Estimated by a model fitted to DFT

{"formula": "fluorite-type CaF2", "case": "migration of the Cl_F–Va_F pair, 1+ charge state", "xc": "surrogate r2SCAN", "migration barrier [eV]": 1.79}